Approximate values from a learned model for materials that may not exist (not calculations):

## amorphous SiO2/HfO2 gate stack with 50% Ba–50% Sn oxide dipole layer
ML-r2SCAN results
remark: a learned potential made the glass; this method failed a lab check; the HfO2 is largely crystalline
threshold shift: -0.796 V

## WO3 in No. 2, N substitutional on O
ML-HSE06 results
remark: further charges may be stable
transition level above valence band (+1/0): 1.14 eV

## Ba3In2 in P43212
ML-r2SCAN results
plasma frequency: 1.22 eV

## Cs3BrCl2O6 in No. 14
ML-r2SCAN results
hole mass: 11.6 m_e